Estimated by a model fitted to DFT

At the ML-estimated hybrid DFT (HSE06) level, F on O's site next to La on Hf's site in monoclinic HfO2 (P21/c) shows a pairing energy (F$_{\mathrm{O}}^{-1}$ + La$_{\mathrm{Hf}}^{-1}$ ⇌ (F$_{\mathrm{O}}$-La$_{\mathrm{Hf}}$)$^{-2}$, energy released on pairing) of 0.54 eV. At the estimated hybrid DFT (HSE06) level, Fe on Ga's site next to Re on Ga's site in wurtzite GaN (P63mc) shows a pairing energy (neutral pair from neutral constituents, energy released on pairing) of 0.61 eV.